These notes report only estimates from a machine-learned model of what the named methods would give, not calculations or measurements. Some random noise has been added.

Turning to the Sr_Si-Bi_Si complex in Si-I, the ML-HSE06 hybrid DFT E_bind (energy released on pairing) for neutral defects amounts to 1.9 eV.
For a system consisting of interstitial zirconium attached to a single BiV defect in α-Ge (remark: all defects neutral), the ML-HSE06 hybrid DFT stepwise interstitial binding energy is about 2.64 eV.
According to ML-HSE06 hybrid DFT, the full dissociation energy (cost of separating the cluster into a vacancy and individual dopants, all neutral) for a cluster of one Bi and two Ga substituted next to a vacancy in diamond cubic silicon equals 5.20 eV.
For the (Au_Si–Cu_i) defect complex in zincblende Si0.5Ge0.5 (F-43m, compositionally ordered alloy), the ML-HSE06 hybrid DFT binding energy for neutral defects (isolated defects minus complex) is 1.12 eV.
Modelling a vanadium atom occupying a germanium lattice site paired with a carbon interstitial in zinc-blende Si0.5Ge0.5 (alloy with ordered site occupancy) with ML-HSE06 hybrid DFT, one finds that the pair binding energy (energy released on pairing) for neutral pair from neutral constituents is 3.11 eV.
ML-HSE06 hybrid DFT | the oxygen interstitial trapped by a vacancy decorated with three Te on adjacent substitutional sites in diamond-cubic Ge (Fd-3m) | trapping energy (energy released when the neutral cluster binds one more neutral interstitial) | 0.6 eV
Modelling Au on Si's site next to In on Ge's site in zinc-blende SiGe (F-43m, an ordered alloy) with ML-HSE06 hybrid DFT, one finds that the binding energy of the complex (neutral pair from neutral constituents, isolated defects minus complex) is 0.9 eV.
The value we adopt for the ML-HSE06 hybrid DFT neutral-interstitial binding energy of the complex formed when one vanadium atom in an interstitial position joins a vacant site bordered by one B in substitutional positions in diamond-cubic Ge (Fd-3m) is 4.59 eV.
Here the E_bind for neutral defects (positive means attraction) for a substitutional As impurity at the Si site adjacent to a substitutional Ca impurity at the Ge site (As_{Si}–Ca_{Ge}) in zincblende SiGe (ordered alloy) is given by ML-HSE06 hybrid DFT as about 2.2 eV.
System: a gallium–palladium defect pair (Ga_Ge–Pd_i) in Ge (germanium); functional: ML-HSE06 hybrid DFT; pair binding energy for neutral defects (energy released on pairing): 1.1 eV.
